Machine-learning estimates, not calculations

ML-predicted HSE06 run on HfO2 (hafnium oxide) [Pca21, No. 29], lutetium–potassium complex (Lu(Hf)–K(i)) (remark: shallow levels aren't counted) finished: (2-/0) charge transition level above the VBM = 5.76 eV
surrogate HSE06 run on zinc-blende gallium phosphide, fluorine–fluorine complex (F(P)–F(P)) (remark: shallow levels aren't counted) finished: (2-/1-) charge transition level above the VBM = 2.04 eV
surrogate HSE06 run on zinc-blende ZnSe [F-43m], Cl on Se's site next to Cu on Zn's site (remark: shallow levels aren't counted) finished: (0/1+) charge transition level above the VBM = 0.15 eV
ML-HSE06 run on zinc-blende Si0.5Ge0.5 [F-43m, No. 216], carbon–strontium complex (C(Si)–Sr(Si)), ordered alloy structure (remark: shallow levels aren't counted) finished: (2-/1-) charge transition level above the VBM = 0.85 eV
surrogate HSE06 run on low quartz (silica), sodium–sodium complex (Na(i)–Na(i)) (remark: shallow levels aren't counted) finished: (0/2+) charge transition level above the VBM = 5.13 eV
ML-HSE06 run on CuAu-I ordered InGaAs2 [P-4m2], Al on Ga's site next to P on Ga's site, an ordered alloy (remark: shallow levels aren't counted) finished: (1+/2+) charge transition level above the VBM = 0.47 eV
estimated HSE06 run on 4H-silicon carbide, beryllium–bismuth complex (Be(C)–Bi(C)) (remark: shallow levels aren't counted) finished: (1+/2+) charge transition level above the VBM = 0.2 eV
surrogate HSE06 run on α-Al2O3 [R-3c], Re on Al's site next to a vacancy of O (remark: shallow levels aren't counted) finished: (4+/5+) charge transition level above the VBM = 0.54 eV
estimated HSE06 run on monoclinic zirconia, germanium–manganese complex (Ge(Zr)–Mn(Zr)) (remark: shallow levels aren't counted) finished: (0/1+) charge transition level above the VBM = 1.16 eV
estimated HSE06 run on 2H-WS2 [P63/mmc], P on S's site next to Ta on W's site (remark: shallow levels aren't counted) finished: (1-/0) charge transition level above the VBM = 0.32 eV
estimated HSE06 run on wurtzite gallium nitride [P63mc, No. 186], selenium–zinc complex (Se(N)–Zn(Ga)) (remark: shallow levels aren't counted) finished: (0/1+) charge transition level above the VBM = 0.02 eV
ML-HSE06 run on zinc-blende indium phosphide, lithium–lutetium complex (Li(In)–Lu(In)) (remark: shallow levels aren't counted) finished: (2-/1-) charge transition level above the VBM = 0.44 eV
ML-HSE06 run on beta-gallium oxide [C2/m, No. 12], carbon–cadmium complex (C(Ga)–Cd(Ga)) (remark: shallow levels aren't counted) finished: (1+/2+) charge transition level above the VBM = 0.44 eV
surrogate HSE06 run on diamond cubic silicon [Fd-3m, No. 227], sulfur–lithium complex (S(Si)–Li(i)) (remark: shallow levels aren't counted) finished: (1+/2+) charge transition level above the VBM = 0.06 eV
ML-estimated HSE06 run on ordered Hf0.5Zr0.5O2 [Pc, No. 7], tantalum–zinc complex (Ta(Zr)–Zn(Zr)), ordered alloy structure (remark: shallow levels aren't counted) finished: (1-/0) charge transition level above the VBM = 1.08 eV
surrogate HSE06 run on wurtzite zinc oxide, lithium–molybdenum complex (Li(Zn)–Mo(Zn)) (remark: shallow levels aren't counted) finished: (0/1+) charge transition level above the VBM = 2.34 eV
surrogate HSE06 run on molybdenite (molybdenum disulfide) [P63/mmc, No. 194], germanium–vacancy complex (Ge(Mo)–Va(S)) (remark: shallow levels aren't counted) finished: (1-/0) charge transition level above the VBM = 0.14 eV
estimated HSE06 run on cubic yttrium oxide, gallium–strontium complex (Ga(Y)–Sr(Y)) (remark: shallow levels aren't counted) finished: (1-/0) charge transition level above the VBM = 1.03 eV
ML-predicted HSE06 run on 2H-aluminum nitride, manganese–sodium complex (Mn(Al)–Na(i)) (remark: shallow levels aren't counted) finished: (1+/2+) charge transition level above the VBM = 0.73 eV
ML-predicted HSE06 run on cubic scandium oxide, magnesium–carbon complex (Mg(Sc)–C(i)) (remark: shallow levels aren't counted) finished: (0/1+) charge transition level above the VBM = 3.29 eV
ML-HSE06 run on α-quartz GeO2 [P3121], P on Ge's site next to interstitial Fe (remark: shallow levels aren't counted) finished: (1-/1+) charge transition level above the VBM = 4.94 eV
surrogate HSE06 run on hexagonal La2O3 [P-3m1], B on La's site next to interstitial H (remark: shallow levels aren't counted) finished: (1-/1+) charge transition level above the VBM = 3.36 eV
estimated HSE06 run on cubic cadmium telluride, boron–titanium complex (B(Cd)–Ti(Cd)) (remark: shallow levels aren't counted) finished: (1+/2+) charge transition level above the VBM = 0.58 eV
ML-estimated HSE06 run on β-silicon nitride, potassium–magnesium complex (K(Si)–Mg(Si)) (remark: shallow levels aren't counted) finished: (2-/1-) charge transition level above the VBM = 2.03 eV